monoclinic Sr2S3O8 (C2/c) was studied in ML-r²SCAN+U, where its me* equals 4.9 m_0.
Nb/V site exchange in cubic NbV2 (Fd-3m) (charge: 0) was studied in ML-r2SCAN, where its antisite pair formation energy (nearby sites) equals 1.02 eV.
Within ML-r2SCAN, the AgMg/a-ZrO2 interface (remark: a learned potential made the glass; this method failed a lab check) is found to have a Φm,eff of 3.58 eV.
Within ML-r²SCAN and HSE06, cubic Pb2YAl3O8 (Pn-3m) is found to have a high-frequency dielectric constant of 3.48.
cubic BH3 (borane) (Fd-3m) was studied in ML-r²SCAN+U and HSE06, where its high-frequency dielectric constant equals 2.43.
a GaSb/GaSb0.9375As0.0625 heterostructure, coherently strained to (001)-oriented In0.75Al0.25As was studied in ML-HSE06+SOC (remark: this method failed a lab check), where its ΔEv (GaSb relative to GaAs0.0625Sb0.9375) equals 0.05 eV.
Within ML-r2SCAN, monoclinic ScMnTe3Se3 (Cm) is found to have a shear elastic modulus of 11.2 GPa.
La3VO7 (P21/c) was studied in ML-HSE06, where its predicted band-gap energy equals 4.00 eV.
single-layer WSSe (S side down) supported on TiN(100) was studied in ML-r²SCAN+rVV10 with HSE06 band edges (remark: this method failed a lab check), where its ΦBn equals 0.13 eV.
an orthorhombic Zr4Co4RhAu5(011) slab (Immm) was studied in ML-r2SCAN, where its vacuum work function equals 4.29 eV.
Within ML-r2SCAN, a neutral Pt vacancy in PtIr3Al4 (P4/mmm) (Pt-rich) is found to have a formation energy of 0.84 eV.
trigonal Ag2Ga2SiO4 (P3) was studied in ML-r2SCAN, where its predicted band-gap energy equals 0.00 eV.
Within ML-r²SCAN+rVV10 with HSE06 band edges, Nb2GaC(0001) [P63/mmc] on MgF2(100) [P42/mnm] (remark: this method failed a lab check) is found to have a ΦBn of 2.52 eV.
a Ta2B contact on AlSb(110) was studied in ML-r²SCAN with HSE06 band edges (remark: this method failed a lab check), where its ΦBn equals 0.78 eV.
a tetragonal Hf3TaOs4(111) slab (P4/mmm) was studied in ML-r2SCAN, where its vacuum work function equals 4.11 eV.
The (331) surface of Zr2CoIr (Fm-3m) was studied in ML-r2SCAN, where its vacuum work function equals 3.67 eV.